Estimated by a model fitted to DFT

Calculations on As on In's site next to interstitial O in zinc-blende InP with ML-estimated HSE06 yield a binding energy with the Fermi level at the valence band's top of 0.29 eV.